Estimates, from a fitted model

# ML-estimated band-gap energy [electronvolts]; ML-estimated linear thermal expansivity [10⁻⁶/K]; ML-estimated high-frequency permittivity; ML-estimated zero-frequency dielectric constant; ML-estimated mean atomic volume [Å³]
Y0.05Sc0.95OF [P4/nmm], 6.54 10.8 3.3 14 11.59
Ce1 P6, 0.60 10.3 13 16 20.3
Ca3NiRhO6, 0.73 12.6 7.2 14 11.91
ordered Zn1.5Hg5.5S3I8, 2.29 23.2 5.4 11 34.2
Ge2 S3, 2.44 16.9 6.6 10 23.3
Ag2 O2 Pt1, 0.43 10.2 9 20 13.77
RbMn0.4Ba0.6Sb, 0.97 22.5 7.1 13 39.1
Nb1 O6 Sr2 V1, 1.21 9.3 5.0 36 12.39
GaCu0.85Ag0.15Se2, 1.62 9.2 7.7 10 22.2
Cd2 Cu3 Fe3 S8, 1.01 7.3 9 13 20.1
La3S5AsI2 [Cc], 2.55 15.1 5.9 14 27.9
Ag1 Cu2 O2, 1.45 5.5 7.1 9 13.00
Ho2SO6, 6.90 10.7 3.3 11 11.92
Bi1 O1 S2 Y1, 1.02 13.9 12 67 21.2
Co2 Nb2 O9 Zn1, 2.01 6.9 5.3 15 11.12
PbSe0.2S0.8, 0.36 20.8 19 220 26.7
Cd1 In2 Se10 Zr3, 1.24 10.5 8 21 25.9
LaTmTe3, 0.73 13.6 10 20 32.2
Co2 Ga1 S7 Sb1, 1.35 11.5 9 14 20.3
RbAg5Te3, 0.61 27.6 10 15 26.7
Ag2 Hg1 Si1 Te4, 0.90 8.2 10 15 30.2
Gd1 O5 Si1 Sm1, 6.27 7.6 3.6 14 13.08
O18 S5 Sr2 V3, 2.39 16.2 3.1 8 13.18
Bi1 F1 Te1, 0.70 20.1 10 44 25.6
Hg0.96Ni0.04Br2, 3.15 34.0 4.2 11 32.3
Ca2Si0.97P0.03, 1.37 17.1 13 24 28.0
Au3 B1 Se4, 0.94 12.2 11 13 21.8
Ag5.92Sc0.08PS5Cl, 2.15 18.6 5.9 12 21.0
Ba1 Na2 S4 Si1, 4.24 20.8 4.1 10 24.1
Cd0.34Zn0.66S, 3.07 6.5 5.1 9 21.4
CsB3P2S10 [I41/a], 3.46 21.6 4.2 6.5 23.5
As6 Cu1 Mn1 O23 Sr6, 2.89 9.9 2.9 9 14.86